Properties predicted by machine learning for materials that may not exist (not first-principles results)

ML-r2SCAN meta-GGA run on GaMoTi₄ [#216] finished: small-sphere absorption in water over the 700–1350 nm range = 3.92 μm²/μm³
ML-r2SCAN meta-GGA run on Au₈Ga₃Nb₃Sn₉V [#194] finished: small-sphere absorption in water over the 700–1350 nm range = 3.74 μm²/μm³
ML-r2SCAN meta-GGA run on GaPd₃Sn₄Sr₂ [#115] finished: small-sphere absorption in water over the 700–1350 nm range = 6.00 μm²/μm³
ML-r2SCAN meta-GGA run on BiPd₆Zn₂ [#65] finished: small-sphere absorption in water over the 700–1350 nm range = 4.54 μm²/μm³
ML-r2SCAN meta-GGA run on AlAuNi₃ [#2] finished: small-sphere absorption in water over the 700–1350 nm range = 4.78 μm²/μm³
ML-r2SCAN meta-GGA run on AgZn2In [Cm] finished: small-sphere absorption in water over the 700–1350 nm range = 2.07 μm²/μm³
ML-r2SCAN meta-GGA run on In₃Pd₁₂W [#123] finished: small-sphere absorption in water over the 700–1350 nm range = 3.05 μm²/μm³
ML-r2SCAN meta-GGA run on GaMg₄Sr₅ [#123] finished: small-sphere absorption in water over the 700–1350 nm range = 9.0 μm²/μm³
ML-r2SCAN meta-GGA run on As₂ErSc [#166] finished: small-sphere absorption in water over the 700–1350 nm range = 3.86 μm²/μm³
ML-r2SCAN meta-GGA run on Al₃MnPt₂ [#123] finished: small-sphere absorption in water over the 700–1350 nm range = 5.96 μm²/μm³
ML-r2SCAN meta-GGA run on AuBaLaPd [#216] finished: small-sphere absorption in water over the 700–1350 nm range = 12.2 μm²/μm³
ML-r2SCAN meta-GGA run on Au₂CaMg₄ [#136] finished: small-sphere absorption in water over the 700–1350 nm range = 3.10 μm²/μm³
ML-r2SCAN meta-GGA run on BaNiCuGe [P63mc] finished: small-sphere absorption in water over the 700–1350 nm range = 6.28 μm²/μm³
ML-r2SCAN meta-GGA run on Au₃Ru₄Si₄ [#217] finished: small-sphere absorption in water over the 700–1350 nm range = 5.11 μm²/μm³
ML-r2SCAN meta-GGA run on AuCa₂Cu [#99] finished: small-sphere absorption in water over the 700–1350 nm range = 6.33 μm²/μm³
ML-r2SCAN meta-GGA run on Hf₃Ir₂PdY₃ [#189] finished: small-sphere absorption in water over the 700–1350 nm range = 5.70 μm²/μm³
ML-r2SCAN meta-GGA run on AgMg₄Pd [#12] finished: small-sphere absorption in water over the 700–1350 nm range = 4.16 μm²/μm³
ML-r2SCAN meta-GGA run on Mg4Zn2In3 [P3] finished: small-sphere absorption in water over the 700–1350 nm range = 1.39 μm²/μm³
ML-r2SCAN meta-GGA run on AuCuIr₂Mn₄ [#119] finished: small-sphere absorption in water over the 700–1350 nm range = 3.50 μm²/μm³
ML-r2SCAN meta-GGA run on In₃Nb₁₂Ni [#47] finished: small-sphere absorption in water over the 700–1350 nm range = 3.43 μm²/μm³
ML-r2SCAN meta-GGA run on C₂ScZr [#38] finished: small-sphere absorption in water over the 700–1350 nm range = 7.90 μm²/μm³
ML-r2SCAN meta-GGA run on Ga₃LaNi₂ [#47] finished: small-sphere absorption in water over the 700–1350 nm range = 6.75 μm²/μm³
ML-r2SCAN meta-GGA run on Ag₄Pt₆Ru₂SbY₃ [#63] finished: small-sphere absorption in water over the 700–1350 nm range = 4.54 μm²/μm³
ML-r2SCAN meta-GGA run on Ca₄CuIn [#15] finished: small-sphere absorption in water over the 700–1350 nm range = 5.67 μm²/μm³